# Output of a DFT surrogate (not first-principles results)

When As2 Fr3 La1 O8 (space group #164) is calculated with ML-r2SCAN shifted to the HSE06 gap, the RI at 589 nm (along c) is 1.8.